Estimates for ideal, clean interfaces

| formula | functional | remark | work of separation (WoS) [J/m²] |
|---|---|---|---|
| Fm-3m Cu(111) on P63mc MgTe(10-10) | ML-predicted r2SCAN+rVV10 | this method failed a lab check: work of separation | 1.11 |
| SrZrO3 (110) (Pm-3m)/K2Te (110) (Fm-3m) interface | ML-predicted r2SCAN+rVV10 | - | 0.77 |
| RhSi (111) (P2_13)/YB2 (10-10) (P6/mmm) interface | ML-predicted r2SCAN+rVV10 | - | 4.79 |
| Pm-3m LaB6(111) on P63/mmc WSe2(0001) | ML-predicted r2SCAN+rVV10 | this method failed a lab check: work of separation | 0.44 |
| Ibam Ba2ZnAs2(010) on R-3m SrZrN2(10-14) | ML-predicted r2SCAN+rVV10 | - | 0.81 |
| IrGe4 (10-10) (P3_121)/LaCuO2 (01-12) (R-3m) interface | ML-predicted r2SCAN+rVV10 | this method failed a lab check: work of separation | 1.1 |
| P-6m2 WN(10-12) on F-43m AlAs(100) | ML-predicted r2SCAN+rVV10 | this method failed a lab check: work of separation | 3.15 |
| LaH2 (110) (Fm-3m)/LaGaO3 (001) (Pnma) interface | ML-predicted r2SCAN+rVV10 | this method failed a lab check: work of separation | 1.4 |